Surrogate-model predictions

| Crystal | Functional | Remark | Work of separation [J/m²] |
|---|---|---|---|
| AlO₂H(100) [Pnma] covered by Sr(10-10) [P6₃/mmc] | estimated r²SCAN+rVV10 | this method failed a lab check: work of separation | 0.59 |
| Cu₃Au(111)/zircon-type YVO₄(110) stack | estimated r²SCAN+rVV10 | this method failed a lab check: a work of adhesion's change between two substrates | 0.68 |
| I4/mcm Cr5B3(001) on P2/c GdTaO4(001) | estimated r²SCAN+rVV10 | this method failed a lab check: work of separation | 2.89 |
| CdCN₂(01-12) [R-3m] covered by BaMg₂P₂(10-11) [P-3m1] | estimated r²SCAN+rVV10 | - | 0.75 |
| TaB₂(0001) [P6/mmm] covered by SrNbO₃(100) [Pnma] | estimated r²SCAN+rVV10 | - | 2.86 |
| PrH₂(110) [Fm-3m] covered by TaSi₂(10-10) [P6₄22] | estimated r²SCAN+rVV10 | - | 2.3 |
| Ga(010)/ruthenium diboride-type OsB₂(210) stack | estimated r²SCAN+rVV10 | this method has passed no lab check, and failed one on pairs that react | 2.44 |
| Ba₃In₂O₆(001) [I4/mmm] covered by SrZrO₃(100) [Pm-3m] | estimated r²SCAN+rVV10 | - | 2.55 |
| SrZnO₂(101) [Pnma] covered by InSb(100) [F-43m] | estimated r²SCAN+rVV10 | - | 1.03 |
| ThRh₃(100) [Pm-3m] covered by Co₂FeAl(100) [Fm-3m] | estimated r²SCAN+rVV10 | - | 5.97 |
| K₂SO₄(100) [Pnma] covered by Bi₂Te₃(0001) [R-3m] | estimated r²SCAN+rVV10 | - | 0.16 |
| HfO₂(100) [P4₂/nmc] covered by ThN(100) [Fm-3m] | estimated r²SCAN+rVV10 | this method failed a lab check: work of separation | 1.64 |
| YF₃(010) [Pnma] covered by MnIr(112) [P4/mmm] | estimated r²SCAN+rVV10 | this method failed a lab check: work of separation | 0.6 |
| Fm-3m Au(110) on Fd-3m ZnCr2O4(100) | estimated r²SCAN+rVV10 | this method failed a lab check: work of separation | 1.38 |
| Zn(0001) [P6₃/mmc] covered by Ta₂AlC(0001) [P6₃/mmc] | estimated r²SCAN+rVV10 | - | 3.45 |
| P42/mnm TaO2(100) on P63/mmc InGaO3(0001) | estimated r²SCAN+rVV10 | this method failed a lab check: work of separation | 1.99 |
| SiO₂(01-11) [P3₂21] covered by CrB(111) [Cmcm] | estimated r²SCAN+rVV10 | this method failed a lab check: work of separation | 1.5 |
| SiO₂(001) [P4₁2₁2] covered by CoCr₂O₄(110) [Fd-3m] | estimated r²SCAN+rVV10 | - | 1.93 |
| YMg(111) [Pm-3m] covered by PrCd(111) [Pm-3m] | estimated r²SCAN+rVV10 | - | 2.41 |
| MoS₂(0001) [P6₃/mmc] covered by YB₁₂(111) [Fm-3m] | estimated r²SCAN+rVV10 | this method failed a lab check: work of separation | 0.67 |
| Cmcm FeAl6(111) on Fm-3m Pt(111) | estimated r²SCAN+rVV10 | - | 4.74 |
| R-3m RbErO2(0001) on F-43m InAs(111)A | estimated r²SCAN+rVV10 | - | 0.29 |
| R-3c Ni3C(10-14) on I4/m Ti5Se4(110) | estimated r²SCAN+rVV10 | - | 2.28 |
| CdSnAs₂(100) [I-42d] covered by SrS(100) [Fm-3m] | estimated r²SCAN+rVV10 | - | 0.28 |